Estimates, from a fitted model

Columns: ML-estimated band gap [eV]; ML-estimated bulk modulus B [gigapascals]
Yb2Zn3As4 = 0.74 67
ordered Mg1.5Zn1.5N2 = 2.01 129
Cs3CdAg2I7 = 3.17 12.3
Rb0.2K0.8NbWO6 = 3.44 82
Ca10Ge16B5.5Al0.5O51 = 5.50 112
CsHo7S11 = 2.07 63
Tl4Ta2O11 = 2.41 159
Mn1.8Mg0.2P2O7 = 5.81 107
Be2.4As2Cd0.6 = 1.04 77
RbTi2F7 = 5.89 57
Cu2HgBr4 = 2.19 21.9
Zn0.92Mn0.08O = 3.31 142
NbAg(PS3)2 = 1.48 27.5
Cl4I8O9 (P-1) = 2.20 17.0
Na6BeSe4 = 3.10 29.6
Ba0.25Ca0.75Co4InO7 = 1.54 151
Li2ZnTe2O6 = 4.02 43.2
ErTeCl = 2.08 30.9
LaMoN3 (R3c) = 1.08 158
BaEu2NiS5 = 1.06 63
Cs3In3Sn2Se8 = 1.97 17.4
LaSe0.19S1.81 = 2.31 70
AgGe(PSe3)2 (P-1) = 1.73 31.1
Sr4Al2Pb3O12 = 2.18 140
SnZr0.6Ti0.4Se3 = 0.79 32.1
AgHg2GaSe4 = 0.61 49.7
ZnIn2Se1.7Te2.3 = 1.54 34.6
Mn0.92Cd0.08Sm2S4 = 2.04 72
Yb4Tl3Sb3S12 = 1.44 37.2
Sr5Ta3.92Nb0.08O15 = 4.33 131
BaCa0.1Cu0.9SF = 3.12 66
Ag0.57K2.43YCl6 = 5.09 20.2